# Properties predicted by machine learning (not simulated directly)

Ni6Sn8Ge6W9 in No. 123 by ML-r²SCAN -> plasma frequency 2.69 eV
RhAgCu in No. 62 by ML-r²SCAN -> plasma frequency 4.19 eV
AlPdSc in No. 189 by ML-r²SCAN -> plasma frequency 4.06 eV
Chevrel-phase Mo6NdSe8 by ML-r²SCAN -> plasma frequency 1.29 eV